Neural-network predictions for possibly hypothetical materials

According to ML-r2SCAN, AgCu2Zr2 [P4/mbm, No. 127] has an optical reflectivity R at 633 nm of 50.6 %.
At the ML-r²SCAN+rVV10 level, Ga2Mg2Se3S2 [P-3m1, No. 164] shows a hydrostatic pressure coefficient of the energy gap of 66 meV/GPa.
According to ML-r²SCAN+rVV10, HgIn6Cd2Se12 [I-4m2, No. 119] has a stiffness coefficient c12 of 30 GPa.
At the ML-r2SCAN level, Y10Si6Ge4Pb10O45 [Pbcn] shows a conduction-band density-of-states effective mass of 0.96 m_0.
According to ML-r²SCAN+rVV10, Al5TlP6 [P31m, No. 157] has an elastic modulus of 112 GPa.
At the ML-r²SCAN+U level, MgNiO3 [P-1] shows a highest magnetic moment on any atom of 1.20 μB.
According to ML-r2SCAN, Ba6IrAg2Au [P21/c] has a CIELAB lightness of 73.2.
At the ML-r2SCAN level, Pr3SbO7 [Cmcm] (at 300 K) shows a frequency at 90% cumulative lattice thermal conductivity of 266 cm^-1.
According to ML-r²SCAN+U+rVV10, Co2Tl3Cl8 [C2/m, No. 12] has an rms Fermi velocity ⟨v_F²⟩^(1/2) of 1.24 ×10⁵ m/s.
According to ML-r2SCAN, Au2AgBa5 [I4/mcm, No. 140] has an optical reflectivity R at 450 nm of 46.1 %.
At the ML-HSE06 level, InLaMoO6 [P21/m] shows a volume per atom of 13.5 Å3/atom.
According to ML-r2SCAN, MnK2Se2 [Ibam, No. 72] has an elastic modulus of 25.4 GPa.
According to ML-r2SCAN, Al3Au2CuY2Ho [Amm2, No. 38] has a lowest volume plasmon energy Ep of 13.9 eV.
At the ML-r2SCAN level, Tc3Fe5 [P4/mmm, No. 123] shows a stiffness coefficient c13 of 169 GPa.
At the ML-r²SCAN+rVV10 level, Zr3In6Sn3Sb2Te14 [P2/m] shows a N(EF) with SOC of 0.289 per eV per atom.
According to ML-r²SCAN+rVV10 shifted to the HSE06 gap, CsPSe2 [C2/c, No. 15] has an optical absorption coefficient for vertical transitions at a wavelength of 589 nm of 0.0 per μm.
At the ML-r²SCAN+rVV10 level, the CuZn (110)/MoSi-terminated Mo3Si (001) interface shows an interlayer distance at the interface of 1.87 Å.
According to ML-r2SCAN, Ir3TaMg2 [P4/mmm, No. 123] has a predicted SOC-corrected band gap of 0.00 eV.
At the ML-r2SCAN level, Co9Ga3Y8La4 [Pmm2, No. 25] shows a maximum plasma frequency of 1.86 eV.
According to ML-r2SCAN, NiFeTi8Se16 [Imm2, No. 44] has a shear sound velocity of 2.47 km s⁻¹.
According to ML-r²SCAN with HSE06 band edges, O on N's site in La5O2NS4 [C2/m] (in the growth that favours it most) (remark: further charges may be stable) has a defect formation energy of the +1 charge state for EF at the valence band edge of -2.09 eV.
According to ML-r2SCAN, Tb7Sn7Ir4Pt12Rh4 [P-62m] has a shear sound velocity of 2.06 km s⁻¹.
According to ML-r²SCAN+rVV10, UOsBa3S6 [R-3c, No. 167] (evaluated at temperature T = 300 K) has a median lifetime of heat-carrying phonons of 14.0 ps.
At the ML-HSE06 level, LuZn2VO6 [P-1] shows a predicted SOC-corrected band gap of 3.98 eV.